# Properties predicted by machine learning for materials that may not exist

With ML-r2SCAN+rVV10, we obtain for B$_{81}$Zr$_{9}$C$_{6}$H$_{4}$ glass (2.463 g/cc) (remark: a learned potential made the glass) a tensile modulus of 324 GPa.
With ML-r2SCAN+rVV10, we obtain for Si$_{0.44}$Hf$_{0.41}$Zr$_{0.08}$B$_{0.07}$O$_{0.14}$N$_{1.22}$ glass (remark: a learned potential made the glass) a tensile modulus of 184 GPa.
With ML-r2SCAN+rVV10, we obtain for amorphous S51Ge33Hf16 oxide (remark: a learned potential made the glass) a tensile modulus of 54 GPa.
With ML-r2SCAN+rVV10, we obtain for Ta$_{2}$O$_{5}$-Ga$_{2}$O$_{3}$ glass (molar ratio 56:44) (remark: a learned potential made the glass) a tensile modulus of 89 GPa.
With ML-r2SCAN+rVV10, we obtain for Na$_{2}$O-CaO glass (molar ratio 96.1:3.9) (remark: a learned potential made the glass) a tensile modulus of 34.8 GPa.
Calculations on Si$_{0.81}$La$_{0.13}$Zr$_{0.06}$O$_{1.41}$N$_{0.35}$ glass with ML-r2SCAN+rVV10 (remark: a learned potential made the glass) yield a tensile modulus of 93 GPa.
Calculations on amorphous Ga12Ge88 with ML-r2SCAN+rVV10 (remark: a learned potential made the glass) yield a tensile modulus of 81 GPa.
Calculations on amorphous Si11Te89 with ML-r2SCAN+rVV10 (remark: a learned potential made the glass) yield a tensile modulus of 18.1 GPa.
With ML-r2SCAN+rVV10, we obtain for Se$_{51}$Ge$_{26}$As$_{23}$ glass (remark: a learned potential made the glass) a tensile modulus of 20.7 GPa.
With ML-r2SCAN+rVV10, we obtain for Se$_{38}$Ge$_{29}$As$_{24}$Te$_{9}$ glass (remark: a learned potential made the glass) a tensile modulus of 23.5 GPa.
With ML-r2SCAN+rVV10, we obtain for Se$_{71}$Te$_{17}$As$_{12}$ glass (remark: a learned potential made the glass) a tensile modulus of 14.1 GPa.
Calculations on glassy Ta$_{53}$B$_{29}$Nb$_{18}$ with ML-r²SCAN (remark: a learned potential made the glass; the modulus is about 15% above a fully relaxed glass's) yield a tensile modulus of 208 GPa.
Calculations on C$_{59}$H$_{6}$Si$_{35}$ glass (2.225 g/cc) with ML-r2SCAN+rVV10 (remark: a learned potential made the glass) yield a tensile modulus of 171 GPa.
Calculations on Si$_{0.7}$Mg$_{0.3}$ON$_{0.47}$ glass with ML-r2SCAN+rVV10 (remark: a learned potential made the glass) yield a tensile modulus of 129 GPa.
With ML-r²SCAN, we obtain for glassy Pd$_{60}$B$_{22}$Fe$_{18}$ (remark: a learned potential made the glass; the modulus is about 15% above a fully relaxed glass's) a tensile modulus of 97 GPa.
Calculations on amorphous Sn68Ga32 oxide with ML-r2SCAN+rVV10 (remark: a learned potential made the glass) yield a tensile modulus of 131 GPa.
With ML-r2SCAN+rVV10, we obtain for SiO$_{2}$-K$_{2}$O-B$_{2}$O$_{3}$ glass (molar ratio 81:13.7:5.4) (remark: a learned potential made the glass) a tensile modulus of 40.0 GPa.
With ML-r2SCAN+rVV10, we obtain for H$_{25}$N$_{56}$Si$_{19}$ glass (2.112 g/cc) (remark: a learned potential made the glass) a tensile modulus of 110 GPa.
With ML-r2SCAN+rVV10, we obtain for amorphous Ba81P13N6 at 2.372 g/cm³ (remark: a learned potential made the glass) a tensile modulus of 26.2 GPa.
With ML-r2SCAN+rVV10, we obtain for glassy Mo$_{56}$Zr$_{44}$ (2.712 g/cc) (remark: a learned potential made the glass) a tensile modulus of 127 GPa.
With ML-r2SCAN+rVV10, we obtain for amorphous Si37Co32Ge31 oxide (remark: a learned potential made the glass) a tensile modulus of 57 GPa.
With ML-r2SCAN+rVV10, we obtain for amorphous N60Si25P15 oxide (remark: a learned potential made the glass) a tensile modulus of 47.8 GPa.
Calculations on glassy Zr$_{65}$Ta$_{28}$Ni$_{7}$ with ML-r²SCAN (remark: a learned potential made the glass; the modulus is about 15% above a fully relaxed glass's) yield a tensile modulus of 75 GPa.
Calculations on Hf$_{0.48}$Zr$_{0.45}$La$_{0.07}$O$_{0.96}$N$_{0.67}$ glass with ML-r2SCAN+rVV10 (remark: a learned potential made the glass) yield a tensile modulus of 147 GPa.
Calculations on Bi$_{2}$O$_{3}$-BaO-La$_{2}$O$_{3}$-Nb$_{2}$O$_{5}$ glass (molar ratio 45.5:37.4:10.6:6.5) with ML-r2SCAN+rVV10 (remark: a learned potential made the glass) yield a tensile modulus of 39.3 GPa.
With ML-r2SCAN+rVV10, we obtain for amorphous Sr58Y26Hf16 oxide (remark: a learned potential made the glass) a tensile modulus of 72 GPa.
With ML-r2SCAN+rVV10, we obtain for Te$_{46}$Ge$_{43}$Ga$_{11}$ glass (remark: a learned potential made the glass) a tensile modulus of 34.5 GPa.
Calculations on S$_{49}$As$_{30}$Te$_{21}$ glass with ML-r2SCAN+rVV10 (remark: a learned potential made the glass) yield a tensile modulus of 15.8 GPa.
With ML-r2SCAN+rVV10, we obtain for WO$_{3}$-In$_{2}$O$_{3}$-ZrO$_{2}$ glass (molar ratio 65:25:10) (remark: a learned potential made the glass) a tensile modulus of 58 GPa.
With ML-r²SCAN, we obtain for glassy Ti$_{47}$B$_{27}$Ta$_{26}$ (remark: a learned potential made the glass; the modulus is about 15% above a fully relaxed glass's) a tensile modulus of 159 GPa.
Calculations on B$_{43}$Co$_{22}$Hf$_{20}$Ni$_{15}$ glass with ML-r²SCAN (remark: a learned potential made the glass; the modulus is about 15% above a fully relaxed glass's) yield a tensile modulus of 206 GPa.
With ML-r2SCAN+rVV10, we obtain for amorphous Hf87Sr13 oxide (remark: a learned potential made the glass) a tensile modulus of 132 GPa.